compound, space group, theory, estimated bandgap [eV]
BaIn2SnBi2, "Pmc2_1, orthorhombic", ML-r2SCAN+rVV10, 0.00